Estimates, from a fitted model

For each compound: ML-estimated band-gap energy [eV]; ML-estimated bulk modulus [GPa]; ML-estimated thermal conductivity k [W/(m K)]; ML-estimated highest phonon frequency [cm⁻¹]
Rb3Ga2P3S12 | 3.08 18.8 1.09 593
Cs4Ba2BeNb4O15 | 4.33 49.7 0.96 997
Ba3In0.98Sb0.02S4Cl | 3.41 41.7 0.94 351
Cs3Sb2Br5.4I3.6 | 2.24 13.3 0.292 197
RbLuS1.95Te0.05 | 3.77 48.9 2.37 283
Co(SnP)3 | 0.48 80 4.20 348
CsSrB5O9 | 4.64 37.0 2.46 1554
Cs3H12I3N4 (I-43d) | 4.49 12.2 0.92 2678
CaI1.92Br0.08 | 5.85 14.2 1.31 190
Mn0.75Zn0.25GeO3 | 3.62 138 3.55 815
Cs2SnBr2.61Cl3.39 | 3.71 10.4 0.59 292
Ba2Tl2Se5 (Pbca) | 1.47 28.7 0.484 218
K2Re0.99Te0.01I6 | 1.50 13.1 0.57 205
CsErTe2 | 2.42 29.8 1.22 145
NaNbS2O7 | 3.52 29.7 2.00 1143
Rb6SrMg2Sb4 | 1.00 17.5 0.65 263